1. SrP2 in P21/c, O on P's site: ML-HSE (remark: further charges may be stable) E_CBM - E(-/0) 0.74 eV
2. Ba2Ge in Pnma, K_Ba: ML-HSE (remark: further charges may be stable) E_CBM - E(-/0) 0.28 eV
3. Ge(SbO3)2 in P21/c, C on Sb's site: ML-r2SCAN with HSE06 band edges (remark: further charges may be stable) E_CBM - E(-/0) 2.18 eV
4. Si (silicon) in Fd-3m, V_Si: ML-HSE (remark: further charges may be stable) E_CBM - E(-/0) 0.33 eV